## Cu2Mo2O5 (space group P-1)
ML-r²SCAN results
estimated band gap: 0.00 eV

## Hf2ThSe6(11-23) (space group P-31m, No. 162)
ML-r²SCAN results
ionisation energy: 5.99 eV

## Ti9Cu2Pd7Au6 (space group P4/mmm)
ML-r²SCAN results
plasma energy: 3.17 eV

## amorphous Se80Sr20 oxynitride with 17% N
ML-r²SCAN results
remark: a learned potential made the glass
energy of formation per atom: -1.59 eV atom⁻¹